Estimated by a model fitted to DFT

formula, method, work of separation [J/m²]
iron(111) grown on molybdenum diboride (01-12), ML-r²SCAN+rVV10, 4